Formula; Method; Remark; Hole barrier from the first layer into the second [eV]
Ge0.90625Sn0.09375/Al0.1875Ga0.8125As0.5P0.375Sb0.125 heterostructure, pseudomorphic on In0.4375Ga0.5625As(001); ML-HSE06 + SOC; this method failed a lab check; 0.58
In0.0625Ga0.9375As0.5Sb0.5/Al0.875Ga0.125As0.6875Sb0.3125 on Si(001); ML-HSE06 + SOC; this method failed a lab check; 0.61